Estimates for ideal, clean interfaces

1. film of MgAg(100) on Hf(0001): ML-predicted r2SCAN+rVV10 ideal work of separation (W_sep) 2.78 J/m2
2. Pm-3m ThRh3(110) on P63/mmc MnSb(10-10): ML-predicted r2SCAN+rVV10 ideal work of separation (W_sep) 3.5 J/m2
3. film of Nb₃Au(100) on Co₂MnSn(100): ML-predicted r2SCAN+rVV10 ideal work of separation (W_sep) 4.46 J/m2
4. film of NaN₃(112̄0) on Ca₂V₂O₇(001): ML-predicted r2SCAN+rVV10 ideal work of separation (W_sep) 0.52 J/m2
5. film of Nb₂C(201) on VH₂(111): ML-predicted r2SCAN+rVV10 ideal work of separation (W_sep) 3.5 J/m2
6. Cmcm ScSi(001) on P63/mmc Co(10-10): ML-predicted r2SCAN+rVV10 ideal work of separation (W_sep) 3.16 J/m2
7. film of Au(100) on Ba₂PbO₄(001): ML-predicted r2SCAN+rVV10 (remark: this method failed a lab check: work of separation) ideal work of separation (W_sep) 0.89 J/m2
8. Pnma MoGe2(001) on Cmcm CaTi2O4(010): ML-predicted r2SCAN+rVV10 ideal work of separation (W_sep) 2.23 J/m2